Estimated by a model fitted to DFT

formula & system & theory & remark & (3-/2-) level relative to the valence band maximum [eV] \\
\hline
m-hafnium oxide & pair made of O-site C and Hf-site Li (CO–LiHf) & ML-predicted HSE06 & shallow levels aren't counted & 4.16 \\